ML estimates for real and hypothetical materials (not simulated directly).

formula; space group; method; surface energy [J/m2]
(110)-oriented Pt3Lu surface; No. 221; ML-r2SCAN; 2.1
(110)-oriented Al4Sb3N surface; No. 121; ML-r2SCAN; 0.6